A fitted model's guesses for materials that may not exist:

Task: estimate the ML-r2SCAN+U shifted to the HSE06 gap result for Ni5GeO4(BO3)2 (Pmc21).
Answer: optical absorption edge at 10 μm⁻¹ (direct transitions only) 4.92 eV

Task: estimate the ML-r2SCAN+rVV10 shifted to the HSE06 gap result for Ta8I3Cl21O8 (Cm, monoclinic).
Answer: refractive index at 589 nm for light polarized along c 2.23

Task: estimate the ML-r²SCAN result for VMnTlS4 (Imma, orthorhombic).
Answer: T_D 250 K

Task: estimate the ML-r2SCAN+rVV10 result for LaCaPTe (R3m, rhombohedral) (at 300 K).
Answer: frequency ω at which the normalized cumulative κ_L reaches 90% 116 cm^-1